Machine-learning estimates, not calculations

With estimated r2SCAN+rVV10, we obtain for NaRhO₂ (10-14) [R-3m] covered by ScVO₄ (110) [I4₁/amd] a work of interfacial separation of 1.1 J/m2. With estimated r2SCAN+rVV10, we obtain for NaI (100) [Fm-3m] covered by NdCd (111) [Pm-3m] (remark: this method failed a lab check: work of separation) a work of interfacial separation of 0.4 J/m2. Calculations on ZnSnP₂ (110) [I-42d] covered by CuInSe₂ (110) [I-42d] with estimated r2SCAN+rVV10 yield a work of interfacial separation of 1.5 J/m2. With estimated r2SCAN+rVV10, we obtain for Ag₂BaSnS₄ (100) [I222] covered by Co (110) [Fm-3m] (remark: this method failed a lab check: work of separation) a work of interfacial separation of 1.9 J/m2. Calculations on Ga₂Te₅ (121) [I4/m] covered by Zr₃AlN (021) [Cmcm] with estimated r2SCAN+rVV10 (remark: this method failed a lab check: work of separation) yield a work of interfacial separation of 2.6 J/m2. With estimated r2SCAN+rVV10, we obtain for Co₂Al₉ (101) [P2₁/c] covered by Al (111) [Fm-3m] a work of interfacial separation of 2.6 J/m2. With estimated r2SCAN+rVV10, we obtain for NiB (010) [Cmcm] covered by TiN (100) [Fm-3m] a work of interfacial separation of 2.9 J/m2. With estimated r2SCAN+rVV10, we obtain for GeTe (111) [Fm-3m] covered by HfS₂ (0001) [P-3m1] a work of interfacial separation of 0.3 J/m2. Calculations on HfSi (001) [Pnma] covered by NiTe₂ (0001) [P-3m1] with estimated r2SCAN+rVV10 yield a work of interfacial separation of 1.6 J/m2. Calculations on RbBr (110) [Fm-3m] covered by NbIr (101) [P4/mmm] with estimated r2SCAN+rVV10 (remark: this method failed a lab check: work of separation) yield a work of interfacial separation of 0.5 J/m2. Calculations on Mo₃Ge (100) [Pm-3n] covered by YAg (110) [Pm-3m] with estimated r2SCAN+rVV10 yield a work of interfacial separation of 3 J/m2. Calculations on Ca (111) on top of MgF₂ (101) (rutile structure) with estimated r2SCAN+rVV10 (remark: this method failed a lab check: a work of adhesion's change between two substrates) yield a work of separation (WoS) of 0.7 J/m2. With estimated r2SCAN+rVV10, we obtain for ZrMo₂O₈ (001) [C2/c] covered by NbN (10-11) [P-6m2] (remark: this method failed a lab check: work of separation) a work of interfacial separation of 3.2 J/m2. Calculations on R3m NiS(10-11) on P-3m1 SiTe2(01-11) with estimated r2SCAN+rVV10 yield a work of interfacial separation of 0.6 J/m2. With estimated r2SCAN+rVV10, we obtain for TiAl (101) [P4/mmm] covered by TiSi₂ (010) [Cmcm] a work of interfacial separation of 3.7 J/m2. Calculations on Fm-3m HfO2(110) on Cc Cu2SiS3(010) with estimated r2SCAN+rVV10 yield a work of interfacial separation of 1.9 J/m2. Calculations on TaSi₂ (0001) [P6₄22] covered by TiSi₂ (001) [Cmcm] with estimated r2SCAN+rVV10 yield a work of interfacial separation of 3.3 J/m2. With estimated r2SCAN+rVV10, we obtain for P63/mmc Cd(0001) on Pm-3m HoMg(100) a work of interfacial separation of 1.9 J/m2. With estimated r2SCAN+rVV10, we obtain for Te (10-10) [P3₁21] covered by Cs₂PbCl₆ (100) [Fm-3m] a work of interfacial separation of 0.1 J/m2. Calculations on LiBr (100) [Fm-3m] covered by Sr₂Nb₂O₇ (010) [Cmc2₁] with estimated r2SCAN+rVV10 yield a work of interfacial separation of 0.6 J/m2. With estimated r2SCAN+rVV10, we obtain for Ga (010) on top of LaAlO₃ (11−20) (rhombohedral perovskite structure) (remark: this method failed a lab check: a work of adhesion's change between two substrates) a work of separation (WoS) of 1 J/m2. Calculations on Nb₃Sn (111) [Pm-3n] covered by Hf₅Si₃ (0001) [P6₃/mcm] with estimated r2SCAN+rVV10 yield a work of interfacial separation of 4.4 J/m2. With estimated r2SCAN+rVV10, we obtain for CsBr (100) [Pm-3m] covered by TiTc (100) [Pm-3m] (remark: this method failed a lab check: work of separation) a work of interfacial separation of 0.6 J/m2. With estimated r2SCAN+rVV10, we obtain for Fe(110) on CaWO4(112) (scheelite structure) (remark: this method failed a lab check: a work of adhesion's change between two substrates) a work of separation (WoS) of 1.1 J/m2. With estimated r2SCAN+rVV10, we obtain for Ir (111) [Fm-3m] covered by K (111) [Im-3m] a work of interfacial separation of 1.6 J/m2. With estimated r2SCAN+rVV10, we obtain for HfRu (110) [Pm-3m] covered by RuO₂ (101) [P4₂/mnm] a work of interfacial separation of 4.3 J/m2. Calculations on P63mc MoN(10-10) on Fd-3m ZnGa2O4(100) with estimated r2SCAN+rVV10 (remark: this method failed a lab check: work of separation) yield a work of interfacial separation of 2.4 J/m2. Calculations on LaAsTe (001) [Pnma] covered by Y₂BiO₂ (103) [I4/mmm] with estimated r2SCAN+rVV10 (remark: this method failed a lab check: work of separation) yield a work of interfacial separation of 0.9 J/m2. Calculations on ZrGeO₄ (112) [I4₁/a] covered by W (110) [Im-3m] with estimated r2SCAN+rVV10 (remark: this method failed a lab check: work of separation) yield a work of interfacial separation of 2.7 J/m2. Calculations on KO (111) [Cmce] covered by TiSi₂ (010) [Fddd] with estimated r2SCAN+rVV10 (remark: this method failed a lab check: work of separation) yield a work of interfacial separation of 0.9 J/m2. With estimated r2SCAN+rVV10, we obtain for HoHg (110) [Pm-3m] covered by Ta₂AlC (0001) [P6₃/mmc] a work of interfacial separation of 3.3 J/m2. Calculations on Nb (111) [Im-3m] covered by NiSb (0001) [P6₃/mmc] with estimated r2SCAN+rVV10 yield a work of interfacial separation of 3.7 J/m2.